Machine-learning estimates, not calculations

* NiGe(001) (Pnma)/CrO2(101) (P4_2/mnm) stack: ML-estimated r2SCAN+rVV10 work of separation 1.61 J/m²